Estimates, from a fitted model

# ML-estimated high-frequency dielectric constant
MgMnY2O6: 4.5
Li0.91Ag0.09InSe2: 5.7
CSn: 9
Ba4Ni3AuF17: 2.3
NaTe2I9: 6.4
Ba0.52Zn0.48Cr2S4: 7.5
ZnS0.7Se0.3: 5.4
I41/a CSiO4: 2.2